We used a machine-learned model to estimate what the named method would give for every value below; these are not calculations or measurements. Some random noise has been added.

Evaluating the relaxed work of separation for ZrSi2(001) (C49 structure) coated with In(101), with C at 1/4 monolayer coverage at the boundary (remark: not checked against measurements) with ML-estimated r2SCAN gives 1.1 J/m².
In ML-estimated r2SCAN, the segregation energy per atom (most stable interface position minus a position inside the semiconductor) associated with Sb on a host lattice site at the interface that Ge(001) forms with LaSi2 (remark: an idealized interface) is -1.77 eV.
Modelling the Cu(111)/B-ended HfB2(0001) (aluminium diboride structure) stack with O at a dose of 9.2e14 cm^-2 between the layers (remark: this method has passed no lab check, and failed one on pairs that react) with ML-estimated r2SCAN+rVV10, one finds that the relaxed separation work (lower of the values for leaving the impurity on the film or on the substrate) is 1.79 J/m2.
The ML-estimated r2SCAN number for the segregation energy (final minus initial energy as the dopant leaves the semiconductor interior for the best interface site) of Sb on a host lattice site located at the Si(111)/YGa6 (relaxed from COD 1523759) boundary (remark: an idealized interface) is -1.5 eV.
For reference, the ML-estimated r2SCAN+rVV10 interfacial work of separation for an interface holding 6.8 atoms/nm² of B between NiAl(110) and fluorite-type NiSi2(110) (remark: this method has passed no lab check, and failed one on pairs that react) is 2.9 J/m2.
ML-estimated HSE06 predicts the pairwise binding energy for the O vacancy directly beside Ti on the Cu sublattice in Cu2O (remark: all defects neutral) to be 0.6 eV.
The ML-estimated r2SCAN value of the interfacial work of separation (both surfaces relaxed, impurity retained by the one that binds it more strongly) for Au(111) deposited over 13.8 atoms of S per square nanometre on wolframite-type MgWO4(010) (remark: not checked against measurements) is about 0.0 J/m2.
For the La_Ga substitutional defect next to the Pd_i defect in GaN (P63mc) (remark: all defects neutral), we find the ML-estimated HSE06 pairwise binding energy to be about 1.03 eV.
Note on the Zr interstitial next to a single Ba atom replacing Ge in germanium: binding energy (neutral pair relative to its separate neutral parts, positive if bound) with ML-estimated HSE06 is about 2.5 eV.
Q: What is the ML-estimated HSE06 pairwise binding energy for the 1NN complex of interstitial H with Ru at an interstitial site in fluorite CeO2 (remark: all defects neutral)? A: about 0.77 eV.
If ML-estimated r2SCAN is used for Os(0001) on PdCoO2(01-12) (delafossite structure) with S at an areal density of 4.4 nm^-2 trapped beneath the film (remark: not checked against measurements), the resulting relaxed work of adhesion is 0.3 J/m2.
In ML-estimated r2SCAN, the interface segregation energy (referenced to the dopant inside the semiconductor, negative if the best interface site attracts it) associated with a single Bi atom replacing Si where YGe meets Si(001) (remark: an idealized interface) is about -1.1 eV.
With ML-estimated HSE06, the total neutral-cluster binding energy for a monovacancy with two Al and two S substituted in its first shell in germanium is 5.0 eV.
When an interface holding Cl at a dose of 5.2e14 cm^-2 between Ir(001) and Ga2O3(11-20) (corundum structure) (remark: this method failed a lab check: a work of adhesion's change between two substrates) is treated with ML-estimated r2SCAN+rVV10, the relaxed separation energy per unit area is 0.8 J/m².
Checked the ML-estimated HSE06 pairing energy (isolated neutral defects minus neutral pair, positive if bound) for substitutional Y on the Si site and Zr at a site normally held by Ge side by side in SiGe, ordered as zinc blende (the real alloy is random) and got about 2.8 eV.
The neutral-pair binding energy for a pair of adjacent defects in SiGe, ordered as zinc blende (the real alloy is random) comprising substitutional Cu on the Ge site and the Ni_Ge substitutional defect, according to ML-estimated HSE06, is 0.0 eV.
Note that the ML-estimated r2SCAN relaxed separation energy per unit area for an overlayer of Zr(0001) on A-type sesquioxide-type La2O3(0001) with 1.08 ML of Al at the buried interface (remark: not checked against measurements) is about 1.2 J/m2.
As for an interface between NiGe and Si(111) containing interstitial Nb (remark: an idealized interface), the dopant segregation energy (positive if the dopant prefers the semiconductor interior to every interface site) with ML-estimated r2SCAN comes out at about -1.8 eV.
